Estimated by a model fitted to DFT

formula & symmetry & system & functional & result \\
\hline
zinc-blende ZnS & - & interstitial Pt atoms, q = +2 & estimated r2SCAN & migration enthalpy 0.93 eV \\
MgO & Fm-3m & interstitial Ni in charge state +1, rock-salt & ML-estimated HSE06 & activation energy for migration 0.26 eV \\